Surrogate-model predictions for known or invented materials

α-Al(111) on a pyroxene-type BiGaO3(001) substrate
functional: ML-r2SCAN+rVV10 with HSE06 band edges
remark: this method failed a lab check
electron Schottky barrier: 0.45 eV

monoclinic molybdenum dioxide (10-1) on a hexagonal lead iodide (0001) [4H polytype] substrate
functional: ML-r2SCAN+rVV10 with HSE06 band edges
remark: this method failed a lab check
electron Schottky barrier: 0.81 eV

trigonal silver subfluoride (01-11) on a cubic strontium oxide (100) substrate
functional: ML-r2SCAN+rVV10 with HSE06 band edges
remark: this method failed a lab check
electron Schottky barrier: 3.03 eV

tetragonal zirconium trialuminide (001) on a trigonal silicon nitride (10-10) substrate
functional: ML-r2SCAN+rVV10 with HSE06 band edges
remark: this method failed a lab check
electron Schottky barrier: 3.68 eV

tetragonal TiAlN2(001) [rock salt (100)] on a titanium dioxide (110) (P42/mnm) substrate
functional: ML-r2SCAN+rVV10 with HSE06 band edges
remark: this method failed a lab check
electron Schottky barrier: 0.43 eV

cubic iridium(100) on a γ-AgI(110) substrate
functional: ML-r2SCAN+rVV10 with HSE06 band edges
remark: this method failed a lab check
electron Schottky barrier: 0.89 eV

P42/mnm IrO2(100) on F-43m LuNiSb(110)
functional: ML-r2SCAN+rVV10 with HSE06 band edges
remark: this method failed a lab check
electron Schottky barrier: 0.41 eV

fcc copper(111) on a foordite tin niobate (001) substrate
functional: ML-r2SCAN+rVV10 with HSE06 band edges
remark: this method failed a lab check
electron Schottky barrier: 0.51 eV

Pbam Ru5Si3(100) on R-3 La4Ti3O12(0001)
functional: ML-r2SCAN+rVV10 with HSE06 band edges
remark: this method failed a lab check
electron Schottky barrier: 0.85 eV

bcc lithium(110) on a rhombohedral Sr3P2O8(0001) substrate
functional: ML-r2SCAN+rVV10 with HSE06 band edges
remark: this method failed a lab check
electron Schottky barrier: 2.04 eV

cubic SrTl(110) on a tetragonal magnesium silicon arsenide (101) substrate
functional: ML-r2SCAN+rVV10 with HSE06 band edges
remark: this method failed a lab check
electron Schottky barrier: 0.64 eV

cubic V3Sn(111) on an orthorhombic calcium chloride (100) substrate
functional: ML-r2SCAN+rVV10 with HSE06 band edges
remark: this method failed a lab check
electron Schottky barrier: 2.37 eV